Machine-learning estimates, not calculations

V3B4(001) [Immm]/WSi2(110) [I4/mmm] interface by ML-r2SCAN+rVV10 → work of separation 4.63 J/m²
CuAu(001) [P4/mmm]/SrTiN2(001) [P4/nmm] interface by ML-r2SCAN+rVV10 (remark: this method failed a lab check: work of separation) → work of separation 1.64 J/m²
Hf2Ge(112) [I4/mcm]/K3Bi(0001) [P63/mmc] interface by ML-r2SCAN+rVV10 (remark: this method failed a lab check: work of separation) → work of separation 1.1 J/m²
PdTe(10-10) [P63/mmc]/In(110) [I4/mmm] interface by ML-r2SCAN+rVV10 → work of separation 1.16 J/m²
YNi2(100) [Fd-3m]/Ta2GaC(0001) [P63/mmc] interface by ML-r2SCAN+rVV10 → work of separation 4.17 J/m²
Ta4AlC3(0001) [P63/mmc]/TiRu(110) [Pm-3m] interface by ML-r2SCAN+rVV10 → work of separation 5.16 J/m²
LaPt2(100) [Fd-3m]/BaAgP(10-10) [P63/mmc] interface by ML-r2SCAN+rVV10 (remark: this method failed a lab check: work of separation) → work of separation 1.73 J/m²
SrHg(111) [Pm-3m]/AlPO4(0001) [P3121] interface by ML-r2SCAN+rVV10 (remark: this method failed a lab check: work of separation) → work of separation 1.93 J/m²
CoAl(110)/MgF2(110) interface by ML-r2SCAN+rVV10 (remark: this method failed a lab check: a work of adhesion's change between two substrates) → work of separation 0.62 J/m²
SrGd2O4(001) [Pnma]/KBr(100) [Fm-3m] interface by ML-r2SCAN+rVV10 → work of separation 0.42 J/m²
NbIr3(111) [Pm-3m]/Pm(0001) [P63/mmc] interface by ML-r2SCAN+rVV10 → work of separation 3.86 J/m²
YZn(100) [Pm-3m]/TaB(010) [Cmcm] interface by ML-r2SCAN+rVV10 → work of separation 4.01 J/m²
PdSi(011) [Pnma]/ThRh3(110) [Pm-3m] interface by ML-r2SCAN+rVV10 → work of separation 4.3 J/m²
KLaTe2(0001) [R-3m]/GaN(110) [F-43m] interface by ML-r2SCAN+rVV10 → work of separation 0.37 J/m²
HoAs(100) [Fm-3m]/YSe(100) [Fm-3m] interface by ML-r2SCAN+rVV10 → work of separation 1.6 J/m²
I41/a CaWO4(001) on Pm-3m K3OI(100) by ML-r2SCAN+rVV10 → work of separation 1.2 J/m²
LaRh2(110) [Fd-3m]/La(100) [Fm-3m] interface by ML-r2SCAN+rVV10 → work of separation 3.4 J/m²
Tl2PtCl6(111) [Fm-3m]/K2PdCl6(111) [Fm-3m] interface by ML-r2SCAN+rVV10 → work of separation 0.33 J/m²
Li(110) [Im-3m]/BaAgSb(10-10) [P63/mmc] interface by ML-r2SCAN+rVV10 (remark: this method failed a lab check: work of separation) → work of separation 0.8 J/m²
Ni3Sn4(20-1) [C2/m]/TbHg(100) [Pm-3m] interface by ML-r2SCAN+rVV10 → work of separation 2.97 J/m²
TbAsO4(100) [I41/amd]/Rb2SnCl6(111) [Fm-3m] interface by ML-r2SCAN+rVV10 → work of separation 0.49 J/m²
CaAg(010) [Cmcm]/Pt(110) [Fm-3m] interface by ML-r2SCAN+rVV10 → work of separation 3.8 J/m²
CsCl(110) [Pm-3m]/LaCuOSe(102) [P4/nmm] interface by ML-r2SCAN+rVV10 → work of separation 0.55 J/m²
Fm-3m Ir(110) on Fm-3m Co(111) by ML-r2SCAN+rVV10 → work of separation 5.05 J/m²